Rough figures, taken from calculations and perturbed at random.

For Cl on O's site in Cu2O (Pn-3m) (remark: the host may rearrange around Cl_O(-1)), approximate r2SCAN gives the trap level Et − Ev (1+/1-) as -0.02 eV.
Question: For the germanium–carbon complex (GeAl–CN) in w-AlN, what is the trap level Et − Ev (1+/0) in approximate HSE06? Answer: about 0.47 eV.
For the oxygen–lanthanum complex (O_i–La_Al) in α-Al2O3, approximate PBE0 gives the trap level Et − Ev (1+/0) as about 1.4 eV.
Within approximate HSE06, the trap level Et − Ev (1+/0) for an oxygen atom occupying a carbon lattice site (OC) in 4H-SiC comes to 2.03 eV.
The approximate PBE0 functional places the trap level Et − Ev (5+/4+) for a nitrogen atom occupying an oxygen lattice site (NO) in baddeleyite-type HfO2 (remark: N_O(+5) may not be converged) at 0.92 eV.
We report the approximate HSE06 trap level Et − Ev (1+/0) for the titanium–silicon complex (TiSi–SiN) in β-Si3N4 (P63/m) as about 2.19 eV.
As for the yttrium–calcium complex (YZr–CaZr) in baddeleyite (ZrO2) (remark: the host may rearrange around Ca_Zr–Y_Zr(0); the host may rearrange around Ca_Zr–Y_Zr(-1)), the trap level Et − Ev (0/1-) with approximate r2SCAN comes out at about 0.0 eV.
For the trap level Et − Ev (1+/0) for the vacancy–magnesium complex (VIn–MgIn) in bixbyite In2O3 (Ia-3) (remark: the host may rearrange around Mg_In–v_In(+1)), the approximate PBE0 value is about 1.09 eV.
